Estimated by a model fitted to DFT

With ML-estimated r2SCAN, we obtain for N in interstitial configuration with charge +3 in SiC (4H) a rate-limiting migration barrier of 1.64 eV.

Calculations on tungsten substituting for hafnium beside a Te_O substitution in polar orthorhombic HfO2 with ML-HSE06 (remark: shallow levels aren't counted) yield a ε(+1/0) − E_V of 3.5 eV.

Calculations on the nearest-neighbour pair of the Ag-on-Zr substitution and the Ga_Zr substitutional defect in m-ZrO2 with surrogate HSE06 yield a neutral binding energy of 1.13 eV.

With ML-estimated HSE06, we obtain for a nearest-neighbor pair of substitutional Pt on the Ge sublattice and C in place of one Ge atom in α-Ge (remark: shallow levels aren't counted) a position of the 0/-1 level above the VBM of 0.49 eV.

Calculations on Sn on Ga's site next to interstitial Cu in zinc-blende GaAs with ML-estimated HSE06 yield a binding energy (attraction positive) for Sn_Ga(+1) + Cu_i(+1) → Sn_Ga–Cu_i(+2) of -0.27 eV.

Calculations on an extra Cu atom between lattice sites as a nearest neighbour of Na at a site normally held by Al in theta-Al2O3 (C2/m) with ML-predicted HSE06 yield a binding energy (attraction positive) for Na_Al(-2) + Cu_i(+2) → Na_Al–Cu_i(0) of 2.74 eV.

Calculations on the C_O-Re_La complex in A-type La2O3 with ML-HSE06 yield a binding energy (positive if they attract) (C_O(-2) + Re_La(-2) → C_O–Re_La(-4)) of 0.87 eV.

Calculations on the V_Al-N_i complex in wurtzite AlN with estimated HSE06 (remark: shallow levels aren't counted) yield a +3/+2 level, VBM-referenced of 0.18 eV.

With ML-HSE06, we obtain for the Y-on-Mo substitution next to one Al atom in place of a host Mo atom in bulk 2H-MoS2 a binding energy (attraction positive) for Al_Mo(-2) + Y_Mo(-2) → Al_Mo–Y_Mo(-4) of -0.99 eV.

Calculations on the Fe_Sc-Ga_Sc complex in bixbyite Sc2O3 with surrogate HSE06 (remark: shallow levels aren't counted) yield a E(0/-1) − E_VBM of 3.24 eV.

With ML-HSE06, we obtain for a complex of a V_O vacancy and an extra, interstitial nickel atom in β-Ga2O3 a binding energy (positive if they attract) (v_O(0) + Ni_i(0) → v_O–Ni_i(0)) of 0.63 eV.

Calculations on the Bi_C-H_i pair in diamond with estimated HSE06 (remark: shallow levels aren't counted) yield a location of ε(0/-1) above the valence band edge of 5.01 eV.